Approximate values from a learned model for known or invented materials:

CdCaO2 (Pmn21, No. 31) (T/K = 300) was studied in ML-r²SCAN, where its cutoff frequency for 90% of the phonon heat transport equals 182 1/cm.
AuCsB2 (R-3m, No. 166) (T/K = 300) was studied in ML-r²SCAN, where its cutoff frequency for 90% of the phonon heat transport equals 210 1/cm.
Within ML-r2SCAN+U, AlCr2LaO6 (R3, No. 146) (T/K = 300) is found to have a cutoff frequency for 90% of the phonon heat transport of 292 1/cm.
Within ML-r²SCAN, GdCrSeO6 (P-31c, No. 163) (T/K = 300) is found to have a cutoff frequency for 90% of the phonon heat transport of 240 1/cm.
Ti8Ga6Ge2O29 (Pccm, No. 49) (T/K = 300) was studied in ML-r2SCAN+U, where its cutoff frequency for 90% of the phonon heat transport equals 210 1/cm.
CaVAsO6 (P312, No. 149) (T/K = 300) was studied in ML-r²SCAN, where its cutoff frequency for 90% of the phonon heat transport equals 211 1/cm.
Within ML-r2SCAN+U, CoCuSi2O6 (Pbcm, No. 57) (T/K = 300) is found to have a cutoff frequency for 90% of the phonon heat transport of 347 1/cm.
K2LiP (C2/c, No. 15) (T/K = 300) was studied in ML-r2SCAN+rVV10, where its cutoff frequency for 90% of the phonon heat transport equals 151 1/cm.